Estimated by a model fitted to DFT

TiAlN2(001) (P4/mmm) [rock salt (100)]/K2Te(111) (Fm-3m) stack by estimated r2SCAN+rVV10 (remark: this method failed a lab check: work of separation) -> work of separation 0.36 J/m²
ZrGe(001) (Pnma)/LaOF(101) (P4/nmm) stack by estimated r2SCAN+rVV10 (remark: this method failed a lab check: work of separation) -> work of separation 1.62 J/m²
Al5C3N(0001) (P63/mmc)/Ga3PO7(11-20) (R3m) stack by estimated r2SCAN+rVV10 -> work of separation 1.79 J/m²
Sn(100) (I41/amd)/Rh2S3(100) (Pbcn) stack by estimated r2SCAN+rVV10 (remark: this method failed a lab check: work of separation) -> work of separation 1.32 J/m²
Co(10-10) (P63/mmc)/WSi2(101) (I4/mmm) stack by estimated r2SCAN+rVV10 -> work of separation 4.12 J/m²
BaAl2O4(0001) (P6322)/GeO2(101) (P42/mnm) stack by estimated r2SCAN+rVV10 -> work of separation 2.01 J/m²
R-3c AlF3(10-11) on Fd-3m C(111) by estimated r2SCAN+rVV10 -> work of separation 1.82 J/m²
CaF2(110) (fluorite structure) covered by NiAl(110) by estimated r2SCAN+rVV10 (remark: this method failed a lab check: a work of adhesion's change between two substrates) -> work of separation 0.69 J/m²
GaN(100) (F-43m)/MgTa2O6(100) (P42/mnm) stack by estimated r2SCAN+rVV10 -> work of separation 3.26 J/m²
Pa-3 PdSb2(100) on Fm-3m Mg2Ge(110) by estimated r2SCAN+rVV10 (remark: this method failed a lab check: work of separation) -> work of separation 1.22 J/m²
Mo3Al2C(110) (P4132)/Rb2PbCl6(110) (Fm-3m) stack by estimated r2SCAN+rVV10 (remark: this method failed a lab check: work of separation) -> work of separation 1.66 J/m²
NbSe2(0001) (P63/mmc)/Ti4O5(101) (I4/m) stack by estimated r2SCAN+rVV10 -> work of separation 2.32 J/m²